Learned estimates of DFT results for real and hypothetical materials (not calculations)

ML-r²SCAN run on NdYO3 (Pnma, orthorhombic) finished: hole polaron mass = 4.6 m_e
ML-r2SCAN+rVV10 and r2SCAN run on CoHgCd2Se4 (I-42m, tetragonal) finished: hole polaron mass = 0.84 m_e
ML-r²SCAN run on SrZr3O4F6 (Fm-3m) finished: hole polaron mass = 10.1 m_e
ML-r²SCAN run on Sr2Ge3O8 (C2/m, monoclinic) finished: hole polaron mass = 8.5 m_e
ML-r2SCAN+rVV10 and r2SCAN run on Tl2In2SeS3 (Pm, monoclinic) finished: hole polaron mass = 0.74 m_e
ML-r²SCAN run on Bi2PbO5 (Cmc2_1, orthorhombic) finished: hole polaron mass = 5.7 m_e
ML-r2SCAN+rVV10 and r2SCAN run on In2TeS (P-6m2, hexagonal) finished: hole polaron mass = 0.328 m_e
ML-r²SCAN run on CaAg2SiS4 (I222) finished: hole polaron mass = 0.57 m_e
ML-r²SCAN run on Ca3Ru2S7 (Imm2) finished: hole polaron mass = 2.88 m_e
ML-r²SCAN run on La2Ni2O5 (Pnma, orthorhombic) finished: hole polaron mass = 4.0 m_e
ML-r²SCAN run on SrZnS2 (P-4m2, tetragonal) finished: hole polaron mass = 1.42 m_e
ML-r2SCAN+rVV10 and r2SCAN run on ZnInTlTe2S2 (P1, triclinic) finished: hole polaron mass = 0.49 m_e
ML-r²SCAN run on RaZrSe3 (I4/mcm, tetragonal) finished: hole polaron mass = 0.74 m_e
ML-r²SCAN run on Sc2TiSn2O9 (Pnma, orthorhombic) finished: hole polaron mass = 4.5 m_e
ML-r2SCAN+rVV10 and r2SCAN run on SnGe8Te7 (Pm) finished: hole polaron mass = 0.124 m_e
ML-r²SCAN run on Ca2BNbO6 (C2/m, monoclinic) finished: hole polaron mass = 5.1 m_e
ML-r²SCAN run on Sc2CuAgW4O16 (Imm2, orthorhombic) finished: hole polaron mass = 11.2 m_e
ML-r²SCAN run on NASICON-type Na4Zr2Ge3O12 finished: hole polaron mass = 6.5 m_e
ML-r²SCAN run on Sr5N2S2 (C2/m, monoclinic) finished: hole polaron mass = 4.4 m_e
ML-r2SCAN+rVV10 and r2SCAN run on KRbTcI4Br2 (P-3m1) finished: hole polaron mass = 1.54 m_e
ML-r²SCAN run on FrIn(SO4)2 (C2/m) finished: hole polaron mass = 12.3 m_e
ML-r²SCAN run on Cs2CuSb(SH)S3 (P-1, triclinic) finished: hole polaron mass = 6.6 m_e
ML-r²SCAN run on In7Te10 (R32, rhombohedral) finished: hole polaron mass = 2.47 m_e
ML-r²SCAN run on Ba2Co2O5 (I4_1/amd, tetragonal) finished: hole polaron mass = 6.2 m_e
ML-r²SCAN run on LaGaAlN3 (Cc) finished: hole polaron mass = 1.99 m_e
ML-r²SCAN run on BiWO4F (C2/m) finished: hole polaron mass = 5.1 m_e
ML-r2SCAN+rVV10 and r2SCAN run on Na4ZrTe4 (P-421c) finished: hole polaron mass = 2.24 m_e
ML-r2SCAN+rVV10 and r2SCAN run on Mg7Mn7Sn2Te16 (P2/c, monoclinic) finished: hole polaron mass = 0.64 m_e
ML-r2SCAN+rVV10 and r2SCAN run on Ba2SeS (R-3m) finished: hole polaron mass = 1.52 m_e
ML-r2SCAN+rVV10 and r2SCAN run on Ba5TeS4 (Immm, orthorhombic) finished: hole polaron mass = 1.24 m_e
ML-r²SCAN run on BeZnSe2 (Pmc2_1, orthorhombic) finished: hole polaron mass = 0.67 m_e
ML-r²SCAN run on CaB2TeO6 (P-31c, trigonal) finished: hole polaron mass = 8.2 m_e